Estimated by a model fitted to DFT

I4/mcm Fe₂B(211) on Fm3̄m Pt(111) / surrogate r2SCAN+rVV10 / work of separation: 4.7 J m⁻²
Al(001) deposited on Ta-terminated TaN(101̄2) (tungsten carbide type) / surrogate r2SCAN+rVV10 (remark: this method has passed no lab check, and failed one on pairs that react) / work of separation: 3.3 J m⁻²
P3̄1m CdAs₂O₆(101̄1) on F4̄3m CdTe(110) / surrogate r2SCAN+rVV10 / work of separation: 0.5 J m⁻²
Fd3̄m Si(111) on F4̄3m ZnS(111)B / surrogate r2SCAN+rVV10 / work of separation: 1.6 J m⁻²
Rh(001) deposited on tungsten carbide-structured MoC(101̄0) / surrogate r2SCAN+rVV10 (remark: this method has passed no lab check, and failed one on pairs that react) / work of separation: 5.4 J m⁻²
Fd3̄m LiGa(110) on I4̄2d CuGaS₂(110) / surrogate r2SCAN+rVV10 (remark: this method failed a lab check: work of separation) / work of separation: 1.1 J m⁻²
Fm3̄m CaF₂(111) on P4/nmm CaHI(001) / surrogate r2SCAN+rVV10 / work of separation: 0.2 J m⁻²
P4/mmm Sr₂Nb₅O₉(001) on I4/mmm In(001) / surrogate r2SCAN+rVV10 / work of separation: 0.9 J m⁻²